Estimates, from a fitted model

ML-estimated formation enthalpy [eV/atom]:
Cl4ErK: -2.51
CaN: -0.83
MnO4Te4Y4: -2.51
MoC (space group P-6m2): -0.21
MnO4Te2: -1.40
iron(II) selenate (FeSeO4): -1.18
Zr3In2: -0.43
LiNO2: -1.00
Al5O12Sc3: -3.64
AsAu: 0.03
Eu4La2O8S: -3.43
BaGd2O4: -3.56
Se2GeH4O10: -1.07
HNZn: -0.26
Fe2GeO16Os3Pb3: -1.41
Mn3Se4Sn (space group I-42m): -0.66
Al2O9Se2: -1.80
Cl3CuI18La3Rb10: -1.72
AlC4F5O7: -1.94
TaFe3S7: -0.73
Mg8Ta4Sn3O24: -2.86
Cr0.6Ta0.4N0.81O0.13: -1.02
AlSiW: -0.30